Task: estimate the ML-r²SCAN+rVV10 result for Mo-terminated Mo2B(001) with a Ru(0001) overlayer (remark: this method failed a lab check).
Answer: work of separation 5.77 J/m²

Q: What does ML-r²SCAN+rVV10 give for LiCl(001) with an Ag(001) overlayer (remark: this method failed a lab check)?
A: The work of separation is 0.37 J/m².